Machine-learning estimates, not calculations

1. hexagonal Hf(0001)/tetragonal Ba$_{2}$OTe(001) stack: surrogate r2SCAN+rVV10 (remark: this method failed a lab check: work of separation) work of separation 0.9 J/m²
2. CsCl-type YbPd(111)/hexagonal CdS(0001)A stack: surrogate r2SCAN+rVV10 (remark: this method failed a lab check: work of separation) work of separation 1.8 J/m²
3. hcp Er(0001)/hexagonal ZrB$_{2}$(10-11) stack: surrogate r2SCAN+rVV10 work of separation 3.2 J/m²
4. C2/c Pd5B2(100) on R-3m AgScO2(0001): surrogate r2SCAN+rVV10 (remark: this method failed a lab check: work of separation) work of separation 2.4 J/m²
5. Pm-3m HfIr3(111) on Pm-3m YPt3(111): surrogate r2SCAN+rVV10 work of separation 5 J/m²
6. Os(0001)/Nb-ended Nb$_{2}$AlC(0001) stack: surrogate r2SCAN+rVV10 (remark: this method has passed no lab check, and failed one on pairs that react) work of separation 6 J/m²
7. hexagonal NbSe$_{2}$(0001)/rhombohedral Sr$_{2}$NI(0001) stack: surrogate r2SCAN+rVV10 (remark: this method failed a lab check: work of separation) work of separation 0.2 J/m²
8. MoSi2-type TaNi$_{2}$(110)/ε-GaSe(0001) stack: surrogate r2SCAN+rVV10 (remark: this method failed a lab check: work of separation) work of separation 0.8 J/m²
9. Fm-3m NdSb(100) on F-43m HfPdSn(100): surrogate r2SCAN+rVV10 (remark: this method failed a lab check: work of separation) work of separation 2 J/m²
10. fcc Pt(110)/cubic Ag$_{2}$O(110) stack: surrogate r2SCAN+rVV10 (remark: this method failed a lab check: work of separation) work of separation 2.7 J/m²
11. Pm-3m MgAu(111) on P-3m1 Sc2C(0001): surrogate r2SCAN+rVV10 work of separation 2.7 J/m²
12. antifluorite Rh$_{2}$P(111)/trigonal Ni$_{2}$In$_{3}$(10-10) stack: surrogate r2SCAN+rVV10 work of separation 2.6 J/m²
13. B2 ErMg(100)/C15 YRh$_{2}$(100) stack: surrogate r2SCAN+rVV10 work of separation 3.7 J/m²
14. hexagonal LaGa$_{2}$(10-12)/cubic BeSe(110) stack: surrogate r2SCAN+rVV10 (remark: this method failed a lab check: work of separation) work of separation 0.8 J/m²
15. tetragonal Ta$_{2}$Si(101)/rhombohedral RbLuO$_{2}$(10-14) stack: surrogate r2SCAN+rVV10 (remark: this method failed a lab check: work of separation) work of separation 1 J/m²
16. tetragonal PdHg(111)/fcc Al(110) stack: surrogate r2SCAN+rVV10 work of separation 3.2 J/m²
17. hexagonal V$_{2}$AlC(0001)/rhombohedral CaCO$_{3}$(10-11) stack: surrogate r2SCAN+rVV10 (remark: this method failed a lab check: work of separation) work of separation 0.9 J/m²
18. P63/mmc Co(10-10) on Imm2 Cu2SnTe3(010): surrogate r2SCAN+rVV10 work of separation 1.6 J/m²
19. Be(0001)/B-ended MgB$_{2}$(10−14) stack: surrogate r2SCAN+rVV10 (remark: this method has passed no lab check, and failed one on pairs that react) work of separation 2.2 J/m²
20. hexagonal ZrB$_{2}$(11-20)/orthorhombic BaPd(111) stack: surrogate r2SCAN+rVV10 work of separation 2.2 J/m²
21. tetragonal Ti$_{5}$Se$_{4}$(100)/cubic Rb$_{2}$SnCl$_{6}$(111) stack: surrogate r2SCAN+rVV10 (remark: this method failed a lab check: work of separation) work of separation 0.5 J/m²
22. tetragonal Ti$_{2}$N(110)/cubic TaC(100) stack: surrogate r2SCAN+rVV10 work of separation 3.3 J/m²
23. β-Mo$_{2}$N(001)/hexagonal Mg(10-11) stack: surrogate r2SCAN+rVV10 work of separation 2.6 J/m²
24. Cmcm Nb2B3(010) on Pm-3m TlBr(110): surrogate r2SCAN+rVV10 (remark: this method failed a lab check: work of separation) work of separation 1.4 J/m²
25. hexagonal CuAlO$_{2}$(10-10)/tetragonal Bi$_{2}$OS$_{2}$(001) stack: surrogate r2SCAN+rVV10 work of separation 0.4 J/m²
26. hexagonal Be(0001)/hexagonal Zr$_{5}$Si$_{3}$(0001) stack: surrogate r2SCAN+rVV10 work of separation 3 J/m²
27. CsCl-type NdZn(110)/cubic HoTl(100) stack: surrogate r2SCAN+rVV10 work of separation 2.3 J/m²
28. Fm-3m SrS(100) on F-43m CdS(100): surrogate r2SCAN+rVV10 work of separation 0.8 J/m²
29. hexagonal Pt$_{2}$Si$_{3}$(0001)/orthorhombic Ir$_{2}$Si(001) stack: surrogate r2SCAN+rVV10 work of separation 3.4 J/m²
30. cubic ZnSe(110)/rhombohedral NaTmS$_{2}$(10-14) stack: surrogate r2SCAN+rVV10 work of separation 0.5 J/m²
31. cubic SrMg(110)/orthorhombic BaTiO$_{3}$(100) stack: surrogate r2SCAN+rVV10 (remark: this method failed a lab check: work of separation) work of separation 1.8 J/m²
32. monoclinic ZrS$_{3}$(001)/monoclinic AlNbO$_{4}$(001) stack: surrogate r2SCAN+rVV10 work of separation 0.2 J/m²